Machine-learning estimates for materials that may not exist:

Ba2NpAmO6 (No. 225) | ML-r2SCAN meta-GGA | effective mass of a hole (m*h): 2.63 m₀